A (0001) slab of rhombohedral Nb4TaSc4Se10 [R-3m, rhombohedral] was studied in ML-DFT (r2SCAN), where its vacuum work function equals 4.63 eV.